{"formula": "InGaO3 (0001) on NaBiO3 (0001)", "xc": "ML-r2SCAN+rVV10", "remark": "this method failed a lab check", "interface separation energy [J m⁻²]": 0.45}
{"formula": "W (110) in contact with LaScO3 (001)", "xc": "ML-r2SCAN+rVV10 with HSE06 band edges", "Schottky barrier height for electrons [eV]": 1.77}
{"formula": "hexagonal CaCd6O8Sr", "sg": "P6_322", "xc": "ML-DFT-HSE06", "predicted VBM–CBM gap [eV]": 1.61}
{"formula": "hexagonal Al3LaPd2", "sg": "P6/mmm", "xc": "ML-DFT-r2SCAN", "formation energy per atom [eV atom⁻¹]": -0.86}
{"formula": "BaPd (010)/hexagonal CdS (10-10) interface", "xc": "ML-r2SCAN+rVV10 with HSE06 band edges", "remark": "this method failed a lab check", "Schottky barrier height for electrons [eV]": 0.01}
{"formula": "monoclinic Dy2F2Hf2LiLuO8", "sg": "P2_1", "xc": "ML-r2SCAN, quasi-harmonic to first order", "mean linear thermal expansion coefficient at 300 K from r2SCAN [10⁻⁶/K]": 9.4}
{"formula": "monoclinic C6F6N4O2", "sg": "P2_1/c", "xc": "ML-r2SCAN and r2SCAN+rVV10", "ε(0)": 3.62}
{"formula": "tetragonal YSi2 (001)/ThOTe (001) interface", "xc": "ML-r2SCAN+rVV10 with HSE06 band edges", "remark": "this method failed a lab check", "Schottky barrier height for electrons [eV]": -0.14}
{"formula": "tetragonal AlAuPt2", "sg": "P4/mmm", "case": "(101)-oriented surface", "xc": "ML-DFT-r2SCAN", "electron work function [eV]": 5.07}
{"formula": "orthorhombic uranium rhodium germanium", "sg": "Imm2", "xc": "ML-DFT-r2SCAN", "incompressibility [GPa]": 129}
{"formula": "monoclinic AlAs4BaO14Rb3", "sg": "P2_1", "xc": "ML-DFT-r2SCAN", "incompressibility [GPa]": 35.5}
{"formula": "tetragonal InIrSc4", "sg": "P4/mbm", "xc": "ML-DFT-r2SCAN", "G [GPa]": 35.2}